ML estimates (not first-principles results)

| Compound | Space group | Case | Method | WF [eV] |
|---|---|---|---|---|
| orthorhombic BaPtAl2 | No. 63 | (130)-oriented surface | ML-r²SCAN | 3.25 |
| Y2MgNi16 | R3m | (01-15) surface | ML-r²SCAN | 4.06 |
| tetragonal Ca4YZn5 | No. 123 | (103)-oriented surface | ML-r²SCAN | 3.10 |
| TiNb14Al | P4/mmm | (211) surface | ML-r²SCAN | 3.90 |
| cubic YGa | No. 221 | (110)-oriented surface | ML-r²SCAN | 3.48 |
| tetragonal Tm4Ag9S9 | No. 113 | (103)-oriented surface | ML-r²SCAN | 4.45 |
| monoclinic Ge3Te4 | No. 12 | (20-1)-oriented surface | ML-r2SCAN+rVV10 | 4.88 |
| cubic Zr3P | No. 223 | (211)-oriented surface | ML-r²SCAN | 3.44 |
| tetragonal CuZn | No. 123 | (100)-oriented surface | ML-r2SCAN+rVV10 | 4.34 |
| tetragonal Y5InS4 | No. 87 | (001)-oriented surface | ML-r²SCAN | 2.91 |
| Mg2IrB2 | P4/mbm | (201) surface | ML-r²SCAN | 4.06 |
| hexagonal CrMgZn | No. 194 | (0001)-oriented surface | ML-r²SCAN | 3.53 |